Estimates, from a fitted model

Columns: ML-estimated band gap [eV]; ML-estimated static dielectric constant ε_s; ML-estimated rigidity modulus [GPa]; ML-estimated volume per atom V₀ [Å³]
CuTlNbO<sub>3</sub> 1.7, 32.6, 29.0, 15.13
CuSbPbS1.67Se1.33 1.0, 40.4, 18.5, 23.9
Zn<sub>0.7</sub>Cd<sub>0.3</sub>In<sub>2</sub>S<sub>4</sub> 2.5, 12.9, 25.4, 22.3
Na3Ca(InO2)5 3.7, 13.0, 56, 12.57
Ba<sub>2</sub>As<sub>1.34</sub>Sb<sub>0.66</sub>S<sub>5</sub> 1.9, 16.7, 16.9, 27.5
La0.23Ca0.77MnO3 1.5, 29.4, 102, 10.79
W<sub>2</sub>RhNaO<sub>8</sub> 2.0, 14.2, 48.6, 11.92
CdSe<sub>0.1</sub>S<sub>0.9</sub> (space group Cmc2<sub>1</sub>, No. 36) 2.3, 8.9, 17.8, 25.2
KCd<sub>4</sub>Ga<sub>5</sub>O<sub>0.3</sub>S<sub>11.7</sub> 2.9, 9.4, 18.9, 23.2
Mg<sub>0.1</sub>Cu<sub>10</sub>Hg<sub>1.9</sub>Sb<sub>4</sub>S<sub>13</sub> (space group I-43m, No. 217) 1.3, 18.8, 19.6, 20.0
Li3Nb2CuSe12 1.1, 10.9, 15.7, 23.1
Ga<sub>0.7</sub>In<sub>0.5</sub>P<sub>0.5</sub>As<sub>0.3</sub> 1.0, 18.0, 34.6, 22.8
As<sub>2</sub>Se<sub>2</sub>S (space group C2/m, No. 12) 1.6, 48.3, 16.3, 23.7
Au<sub>26</sub>W<sub>10</sub>O<sub>69</sub> 2.0, 10.9, 38.8, 13.23
Re2Sn10B3Br3O20 2.3, 14.5, 20.4, 17.10
HgCr2S3.92Se0.08 1.3, 14.3, 31.0, 19.12
Mo<sub>0.6</sub>W<sub>0.4</sub>Se<sub>2</sub> 1.6, 13.2, 35.1, 20.2
Ba<sub>0.99</sub>Sr<sub>0.01</sub>IrO<sub>3</sub> 0.21, 26.3, 48.7, 13.79
Fe<sub>5</sub>CdKO<sub>9</sub> 1.8, 13.6, 44.1, 12.63
Ti<sub>2</sub>MgSe<sub>5</sub> (space group P2<sub>1</sub>/c, No. 14) 0.36, 26.6, 28.8, 21.4
Sr7(SnO3)5 3.6, 17.1, 65, 14.65
ZnSe<sub>0.97</sub>O<sub>0.03</sub> 2.5, 9.1, 28.6, 22.4
ZnRu<sub>3</sub>O<sub>8</sub> 0.27, 24.2, 74, 10.62
CsMg<sub>0.6</sub>Zn<sub>3.4</sub>In<sub>5</sub>Te<sub>12</sub> 1.6, 11.1, 14.4, 33.7
PbTe0.45Se0.35S0.194O0.006 0.34, 296, 24.6, 30.2
Ho<sub>0.9</sub>In<sub>0.1</sub>Tl<sub>3</sub>Te<sub>3</sub> 0.78, 33.4, 13.6, 32.8
BiTlOS 1.1, 103, 18.3, 22.5
C<sub>2</sub>H<sub>8</sub>Cl<sub>3</sub>N<sub>4</sub>BrO<sub>2</sub> 4.7, 4.30, 5.4, 12.73
NiH<sub>1.99</sub>Li<sub>0.01</sub>Se<sub>2</sub> 1.3, 11.1, 15.0, 14.90
CsTi<sub>0.67</sub>W<sub>1.33</sub>O<sub>6</sub> 3.3, 25.2, 42.8, 15.48
Al<sub>0.95</sub>In<sub>0.05</sub>N 5.4, 9.5, 122, 10.68
Sn<sub>3</sub>PS<sub>4</sub>I 2.0, 32.5, 12.7, 26.7